Learned estimates of DFT results (not simulated directly).

We ran ML-r²SCAN+rVV10 on tetragonal Al3CsSb2Te2 in P42/mmc and found that its hole density of states mass is 1.63 m_e.
We ran ML-DFT (r2SCAN) on orthorhombic CdBaSe2O6 in Imm2 and found that its hole density of states mass is 6.4 m_e.
We ran ML-DFT (r2SCAN) on cubic Mg3NF3 in Pm-3m and found that its hole density of states mass is 5.8 m_e.
When tetragonal Li2BrF in P4/nmm is calculated with ML-DFT (r2SCAN), the hole density of states mass is 5.9 m_e.